{"compound": "IrPdB (0 1 0)", "space_group": "Cmcm, orthorhombic", "method": "ML-RPBE", "RPBE adsorption energy of O [eV]": 1.14}
{"compound": "Bi₂S₂Te (0 0 1)", "space_group": "I4/mmm, tetragonal", "method": "ML-RPBE", "RPBE adsorption energy of H [eV]": 1.00}
{"compound": "TlNb₂O₄ (1 0 0)", "space_group": "Fd-3m, cubic", "method": "ML-RPBE", "RPBE adsorption energy of Cl [eV]": -1.61}
{"compound": "BiS₃ (0 0 1)", "space_group": "P2₁/m, monoclinic", "method": "ML-r²SCAN", "ΔE_H* (r2SCAN) [eV]": 0.61}
{"compound": "YCo₄B₄ (1 0 3)", "space_group": "P4₂/nmc, tetragonal", "method": "ML-RPBE", "HCOO adsorption energy using the revised PBE functional of Hammer, Hansen and Nørskov [eV]": -2.41}
{"compound": "Cs₃In₂Cl₆ (1 1 2)", "space_group": "I4/mmm, tetragonal", "method": "ML-RPBE", "RPBE adsorption energy of H [eV]": 0.28}
{"compound": "SrFeF₅ (1 0 -2)", "space_group": "P2₁/c, monoclinic", "method": "ML-BEEF-vdW, on RPBE's structures", "O adsorption energy (BEEF-vdW) [eV]": 3.10}
{"compound": "NaIr (1 0 0)", "space_group": "P-1, triclinic", "method": "an ML model of the study of adsorption in HSE06 (starting from r2SCAN's structures)", "E_ads(H) from HSE06 [eV]": -0.43}
{"compound": "Sn₄Pu₃S₁₄ (0 1 0)", "space_group": "Pmn2₁, orthorhombic", "method": "ML-r²SCAN", "ΔE_H* (r2SCAN) [eV]": -0.34}
{"compound": "CaBr4", "space_group": "P-1", "system": "(10-1) surface", "method": "an ML model of the study of adsorption in HSE06+D4 (starting from r2SCAN's structures)", "HSE06-D4 Ead of H [eV]": 0.51}
{"compound": "VMn₆Al₅ (0 1 1)", "space_group": "Immm, orthorhombic", "method": "ML-RPBE", "OH adsorption energy using the revised PBE functional of Hammer, Hansen and Nørskov [eV]": -1.11}
{"compound": "Al3VC2Sn2", "space_group": "P3m1", "system": "(11-20) surface", "method": "ML-RPBE", "RPBE adsorption energy of H [eV]": -0.42}
{"compound": "PuZn₂Ge₂ (0 0 1)", "space_group": "I4/mmm, tetragonal", "method": "ML-RPBE", "RPBE adsorption energy of O [eV]": -0.87}
{"compound": "Zr₂MoBCN (1 3 1)", "space_group": "Cmcm, orthorhombic", "method": "ML-r²SCAN", "ΔE_H* (r2SCAN) [eV]": -0.96}
{"compound": "Y₃AgAl₂ (0001)", "space_group": "P-3m1, trigonal", "method": "ML-RPBE", "RPBE adsorption energy of H [eV]": -0.56}
{"compound": "Ti₂FeSi₂ (2 0 -1)", "space_group": "C2/m, monoclinic", "method": "ML-RPBE", "RPBE adsorption energy of H [eV]": -0.23}